Estimates, from a fitted model

ML-estimated room-temperature thermal conductivity [Cd<sub>0.06</sub>Zn<sub>0.94</sub>Te] = 8.8 W/mK
ML-estimated work function [CuPrTe<sub>2</sub>] = 4.4 electron-volts
ML-estimated room-temperature thermal conductivity [Mo<sub>3</sub>Fe<sub>2</sub>O<sub>12</sub> [Pbcn, #60]] = 4.82 W/mK
ML-estimated band gap [Bi<sub>6</sub>Ba<sub>4</sub>O<sub>13</sub>] = 2.56 electron-volts
ML-estimated mean atomic volume [Mg4GeC13O13] = 13.44 Å^3
ML-estimated band gap [In<sub>1.8</sub>Sc<sub>0.2</sub>O<sub>3</sub>] = 3.15 electron-volts
ML-estimated lattice constant a [ZnTi<sub>3</sub>Nd<sub>2</sub>O<sub>10</sub> (I4/mmm, #139)] = 5.53 angstroms
ML-estimated electrical resistivity [FeNi8] = 1.5 μΩ cm
ML-estimated room-temperature thermal conductivity [Au<sub>4</sub>Er<sub>2</sub>Ba<sub>2</sub>C<sub>2</sub>O<sub>15</sub>] = 2.44 W/mK
ML-estimated band gap [GaAg<sub>5</sub>Se<sub>4</sub>] = 0.95 electron-volts
ML-estimated elastic constant C11 [KCl0.4I0.6] = 32 GPa
ML-estimated band gap [Sr0.94La0.06TiO3] = 2.26 electron-volts
ML-estimated formation enthalpy [CsGa3HgI9Br3] = -0.9 eV/atom
ML-estimated band gap [CaH8Cl2S4] = 3.58 electron-volts
ML-estimated highest phonon frequency [SbAsS] = 309 cm⁻¹
ML-estimated band gap [ZnSmCsS<sub>3</sub>] = 3.21 electron-volts